Machine-learning estimates, not calculations

When diffusion of the I_Si-V_Si complex in cubic silicon carbide (SiC) in F-43m (3C, 1- charge state) is calculated with estimated DFT (r2SCAN), the migration barrier is 4.5 eV.